Task: estimate the ML model of a learned potential result for glassy germanium-sulfur (28 at.% Ge and 72 at.% S).
Answer: density 2.30 g/cm³

Task: estimate the ML model of a learned potential result for glassy gallium-silicon-selenium (7 at.% Ga, 15 at.% Si and 78 at.% Se).
Answer: density 3.72 g/cm³

Q: What does an ML model of a learned potential give for glassy SiSe?
A: The density is 3.21 g/cm³.

Task: estimate the ML model of a learned potential result for amorphous As34Si14Ge15Se37.
Answer: density 4.04 g/cm³

Task: estimate the ML model of a learned potential result for amorphous Te53Al40Y7 oxide.
Answer: density 4.15 g/cm³

Q: What does an ML model of a learned potential give for amorphous magnesium silicon aluminum scandium oxide (Mg0.31Si0.28Al0.22Sc0.19O1.485)?
A: The density is 2.93 g/cm³.

Task: estimate the ML model of a learned potential result for glassy tantalum-germanium-selenium (39 at.% Ta, 13 at.% Ge and 48 at.% Se).
Answer: density 5.72 g/cm³

Task: estimate the ML model of a learned potential result for glassy Al₃₀.₄Si₁₁.₃O₃₈.₅N₁₉.₈.
Answer: density 2.91 g/cm³

Task: estimate the ML model of a learned potential result for glassy Ga₂₄.₄Al₁₀.₈Y₄.₈O₆₀.
Answer: density 4.09 g/cm³

Task: estimate the ML model of a learned potential result for glassy gallium-silicon-tellurium-selenium (6 at.% Ga, 25 at.% Si, 22 at.% Te and 47 at.% Se).
Answer: density 3.72 g/cm³

Q: What does an ML model of a learned potential give for glassy arsenic-antimony-tellurium (9 at.% As, 22 at.% Sb and 69 at.% Te)?
A: The density is 5.97 g/cm³.

Task: estimate the ML model of a learned potential result for amorphous silicon lanthanum yttrium oxide (Si0.46La0.28Y0.26O1.73).
Answer: density 4.39 g/cm³

Task: estimate the ML model of a learned potential result for glassy Si₂₈.₃Sr₁₁O₄₆.₇N₁₄.
Answer: density 3.14 g/cm³

Task: estimate the ML model of a learned potential result for glassy Si₃₃.₃Mg₅O₄₂N₁₉.₇.
Answer: density 2.60 g/cm³

Task: estimate the ML model of a learned potential result for amorphous Al57Si24Y19 oxide.
Answer: density 3.23 g/cm³

Q: What does an ML model of a learned potential give for glassy Si₁₈.₁Y₁₅.₆Sr₃.₃O₆₃?
A: The density is 3.82 g/cm³.

Task: estimate the ML model of a learned potential result for glassy Ti₁₀.₄Ta₉.₁Si₈.₅Y₄.₆O₆₇.₄.
Answer: density 4.78 g/cm³

Task: estimate the ML model of a learned potential result for glassy Si₂₆.₄Sc₉.₁Ti₂.₃O₄₄.₈N₁₇.₄.
Answer: density 2.85 g/cm³

Q: What does an ML model of a learned potential give for glassy Si₃₂.₇Ti₂.₅O₅₃.₈N₁₁?
A: The density is 2.41 g/cm³.

Task: estimate the ML model of a learned potential result for glassy Y₁₈.₆Si₁₅.₉Sr₄.₃O₅₆.₄N₄.₉.
Answer: density 4.13 g/cm³

Task: estimate the ML model of a learned potential result for amorphous As52Ta48 oxide.
Answer: density 5.11 g/cm³

Task: estimate the ML model of a learned potential result for glassy Al₂₀.₆Si₁₁.₆Sr₁₀.₈O₄₁N₁₆.
Answer: density 3.33 g/cm³

Task: estimate the ML model of a learned potential result for glassy germanium-arsenic-tellurium-sulfur (32 at.% Ge, 3 at.% As, 53 at.% Te and 12 at.% S).
Answer: density 4.93 g/cm³

Q: What does an ML model of a learned potential give for glassy gallium-germanium-tellurium-selenium (9 at.% Ga, 44 at.% Ge, 13 at.% Te and 34 at.% Se)?
A: The density is 4.89 g/cm³.

Task: estimate the ML model of a learned potential result for amorphous Sr47Ti28Si25 oxide.
Answer: density 3.93 g/cm³

Task: estimate the ML model of a learned potential result for amorphous Ta54Si30Sr12Y4 oxide.
Answer: density 5.42 g/cm³

Q: What does an ML model of a learned potential give for amorphous Ga52Al32Y16 oxide?
A: The density is 4.07 g/cm³.

Q: What does an ML model of a learned potential give for glassy germanium-silicon-antimony-selenium (27 at.% Ge, 25 at.% Si, 27 at.% Sb and 21 at.% Se)?
A: The density is 4.69 g/cm³.

Q: What does an ML model of a learned potential give for amorphous As54Y41Ti5 oxide?
A: The density is 4.40 g/cm³.

Q: What does an ML model of a learned potential give for glassy germanium-silicon-arsenic-tellurium-selenium (8 at.% Ge, 10 at.% Si, 21 at.% As, 52 at.% Te and 9 at.% Se)?
A: The density is 4.83 g/cm³.

Q: What does an ML model of a learned potential give for amorphous As93Ta7 oxide?
A: The density is 3.85 g/cm³.

Task: estimate the ML model of a learned potential result for glassy Si₂₀.₅Ti₁₀.₆Ta₂O₆₇.
Answer: density 2.90 g/cm³